These calculated values have been blurred a little, so none is exact

approximate HSE06 predicts that a nearest-neighbor pair of O replacing a N atom and substitutional O on the N sublattice in β-Si3N4 (remark: the host may rearrange around O_N–O_N(-2); some electrons of O_N–O_N(-3) may be the host's own) has a E(-2/-3) − E_VBM of 5.56 eV.

approximate HSE06 gives Zr on Y's site next to interstitial H in bixbyite Y2O3 a complex binding energy for total charge 0 of 0.26 eV.

approximate HSE06 predicts that indium replacing a hafnium atom paired with titanium on the hafnium site in monoclinic HfO2 in P21/c (remark: the host may rearrange around In_Hf–Ti_Hf(+1); the host may rearrange around In_Hf(+1)) has a binding energy (positive if they attract) (In_Hf(+1) + Ti_Hf(0) → In_Hf–Ti_Hf(+1)) of 0.23 eV.

approximate HSE06 gives the Ga_Si-Te_Si complex in silicon a complex binding energy, Ga_Si(-1) + Te_Si(+2) → Ga_Si–Te_Si(+1) of 1.07 eV.

approximate HSE06 predicts that the O_S-P_S pair in bulk 2H-MoS2 has a transition level above valence band (0/-1) of 0.33 eV.

approximate HSE06 predicts that an extra H atom between lattice sites with substitutional Si on the Al site as its nearest neighbour in theta-Al2O3 in C2/m has a binding energy of the neutral pair of 4.06 eV.

approximate r2SCAN predicts that the Ga_B–V_B complex with charge -3 in BAs in F-43m (zinc-blende) (remark: The r2SCAN search in 216 sites also met a path whose top is at only about 3.4 eV) has a kinetic barrier to long-range diffusion (in all three dimensions) of 3.63 eV.

approximate r2SCAN gives the interstitial Cl atom with charge +1 in BN (hexagonal) (remark: The lowest form's or the saddle's largest moves, in the smaller cell and then in HSE06, add up to over 0.8 Å, so HSE06's value is less sure) a hopping barrier for long-range diffusion (within the (0 0 1) plane) of 0.28 eV.

approximate HSE06 predicts that the nearest-neighbour pair of a single C atom replacing Si and one C atom in place of a host Si atom in 4H-SiC in P63mc has a binding energy (positive if they attract) (C_Si(0) + C_Si(0) + h⁺ → C_Si–C_Si(+1)) of 0.52 eV.

approximate HSE06 predicts that a complex of Li substituting for Zn and a F_i interstitial in InGaZnO4 in P2/m (an ordered alloy) (remark: Li_Zn–F_i(+2) can rearrange into a lower defect; Li_Zn–F_i can rearrange into a lower defect) has a location of ε(+2/+1) above the valence band edge of 0.29 eV.

approximate HSE06 predicts that a nearest-neighbor pair of P at a Si site and B on the Si site in α-quartz SiO2 in P3221 has a binding energy with the Fermi level at mid-gap of 1.01 eV.

approximate HSE06 gives the La_Hf-Y_Hf pair in hafnon, HfSiO4 a ε(0/-1) − E_V of 0.14 eV.

approximate HSE06 gives Be on Ga's site next to a vacancy of N in alpha-GaN a binding energy (positive if they attract) (Fermi level at the conduction band's bottom) of 0.88 eV.

approximate HSE06 predicts that a vacant oxygen site next to a V_O vacancy in periclase (MgO) has a E(+2/+1) − E_VBM of 2.42 eV.

approximate HSE06 gives a vacancy on the O sublattice in the first coordination shell of Ga substituting for Zr in monoclinic ZrO2 a E(+2/+1) − E_VBM of 1.11 eV.

approximate HSE06 gives Cl at a site normally held by O adjacent to the Ag_Zn substitutional defect in wurtzite ZnO a binding energy for Ag_Zn(-1) + Cl_O(+1) → Ag_Zn–Cl_O(0) of 0.72 eV.

approximate r2SCAN gives Mg interstitial carrying total charge +2 in Si2N2O (orthorhombic) a migration enthalpy (along [0 0 1]) of 0.8 eV.

approximate HSE06 gives a Mg_Al substitution in rhombohedral LaAlO3 a thermodynamic charge transition level (+1/0) from the valence band of 0.1 eV.

approximate HSE06 predicts that Ga on Al's site next to Ti on Al's site in wurtzite AlN has a binding energy for Ga_Al(0) + Ti_Al(+1) → Ga_Al–Ti_Al(+1) of 0.29 eV.

approximate HSE06 gives a vacancy on the Sc site beside Zr at a Sc site in bixbyite Sc2O3 (remark: the host may rearrange around Zr_Sc–v_Sc(+2); the host may rearrange around Zr_Sc–v_Sc(+1)) a thermodynamic charge transition level (+2/+1) from the valence band of 0.65 eV.

approximate HSE06 gives Be in place of one C atom next to interstitial H in cubic diamond (C) (remark: at or just beyond a band edge in HSE06) a +1/0 level relative to the VBM of -0.4 eV.

approximate HSE06 gives Mg on Hf's site next to Sc on Hf's site in Hf0.5Zr0.5O2 in hafnia's polar orthorhombic form, with Hf and Zr in alternate (001) planes a -1/-3 charge-state transition energy above the VBM of 1.48 eV.

approximate r2SCAN gives O-site F with an adjacent O vacancy in the +3 charge state in rutile GeO2 (remark: The guest and the vacancy have formal charges of one sign, so they may repel, and be kept together only by the definition) a kinetic barrier to long-range diffusion (along [0 0 1]) of 1.96 eV.

approximate HSE06 predicts that a V_O vacancy beside a fluorine atom occupying an oxygen site in rutile TiO2 (remark: sensitive to the host's soft mode) has a ε(+1/0) above the valence band maximum of 3.01 eV.

approximate HSE06 gives B at a Ge site paired with a Ge vacancy in diamond-cubic Ge in Fd-3m an energy released by the reaction B_Ge(-1) + v_Ge(0) + h⁺ → B_Ge–v_Ge(0) of 0.25 eV.

approximate r2SCAN predicts that migration of interstitial Fe in SnO2 in P42/mnm (rutile, charge +2, unpaired electrons: 4) (remark: In r2SCAN, at the highest saddle, a mostly filled level lies 0.29 eV above the host's conduction edge, so with that method's gap the defect may not hold this charge there) has a hopping barrier for long-range diffusion (along [0 0 1]) of 0.39 eV.

approximate HSE06 predicts that carbon substituting for arsenic paired with a V_As vacancy in zinc-blende GaAs (remark: v_As can rearrange into a lower defect) has a binding energy of the +2 complex of 1.09 eV.

approximate HSE06 predicts that the nearest-neighbour pair of one Ga atom in place of a host Sn atom and the Na-on-Sn substitution in α-SnO in P4/nmm has a binding energy (attraction positive) for Ga_Sn(-1) + Na_Sn(-1) → Ga_Sn–Na_Sn(-2) of -0.29 eV.

approximate HSE06 gives a nearest-neighbor pair of substitutional O on the As sublattice and C replacing an As atom in zinc-blende AlAs a binding energy (Fermi level at the valence band's top) of 1.07 eV.

approximate HSE06 gives the N_O-F_i complex in cubic In2O3 (remark: N_O–F_i(+4) can rearrange into a lower defect; N_O–F_i(+4) may not be converged; N_O–F_i(+3) can rearrange into a lower defect; N_O–F_i(+3) is lower with its parts further apart; N_O–F_i can rearrange into a lower defect) a thermodynamic +4/+3 level above the valence band of 0.55 eV.

approximate HSE06 gives the nearest-neighbour pair of Be substituting for Ga and substitutional Ti on the Ga site in β-Ga2O3 a ε(0/-1) above the valence band maximum of 3.78 eV.

approximate r2SCAN predicts that Au migration by the interstitial mechanism in InGaAs2 in P-4m2 (ordered zinc-blende, charge +1) has a migration barrier (within the (0 0 1) plane) of 0.37 eV.